ML-r2SCAN predicts that Sr2CeGe3Pt3 [Amm2] has a free-carrier plasma frequency of 3.00 eV.
ML-r2SCAN+rVV10 predicts that Y3AlS [Pm] has a free-carrier plasma frequency of 2.11 eV.
ML-r2SCAN gives Zr3GaRu2 [P4/mmm] a free-carrier plasma frequency of 3.25 eV.
ML-r2SCAN gives Hf3Ga3Au [Cmcm] a free-carrier plasma frequency of 3.25 eV.
ML-r2SCAN gives RuCd2Sb [P4_2/mnm] a free-carrier plasma frequency of 2.79 eV.
ML-r2SCAN gives NaMn2Ge2 [I4/mmm] a free-carrier plasma frequency of 2.18 eV.
ML-r2SCAN gives Mo3ZnSi5 [C2] a free-carrier plasma frequency of 2.44 eV.
ML-r2SCAN predicts that Fe3Co [Fm-3m] has a free-carrier plasma frequency of 6.30 eV.
ML-r2SCAN predicts that Zr12Zn10Ni3Pt [P1] has a free-carrier plasma frequency of 1.78 eV.
ML-r2SCAN gives Sc2TiZn6 [P6/mmm] a free-carrier plasma frequency of 4.13 eV.
ML-r2SCAN gives Zr6Ga2O [Fm-3m] a free-carrier plasma frequency of 2.49 eV.
ML-r2SCAN predicts that SrIr4B4 [P4_2/n] has a free-carrier plasma frequency of 2.77 eV.
ML-r2SCAN gives Mg2RhZn3 [F-43m] a free-carrier plasma frequency of 4.88 eV.
ML-r2SCAN gives LaAuGaGe2 [C2/m] a free-carrier plasma frequency of 3.67 eV.
ML-r2SCAN gives MnLi5S [P4/mmm] a free-carrier plasma frequency of 3.25 eV.
ML-r2SCAN predicts that Mg3Pt2Si4 [C2/m] has a free-carrier plasma frequency of 4.56 eV.